# Machine-learning estimates for real and hypothetical materials (not simulated directly)

Ge₉H₆N₂O (space group P1̄, triclinic)
functional: ML-r2SCAN+rVV10 shifted to the HSE06 gap
real part of the complex refractive index at 589 nm: 3.10

LiCs₂GeBr₇Cl (space group P2₁2₁2₁, orthorhombic)
functional: ML-r2SCAN+rVV10 shifted to the HSE06 gap
real part of the complex refractive index at 589 nm: 1.93

MgTm₂CoO₁₀P₂ (space group P2₁/c, monoclinic)
functional: ML-r2SCAN+U shifted to the HSE06 gap
real part of the complex refractive index at 589 nm: 1.75

MoHf₂CsF₈ (space group P2/m, monoclinic)
functional: ML-r2SCAN+U shifted to the HSE06 gap
real part of the complex refractive index at 589 nm: 1.75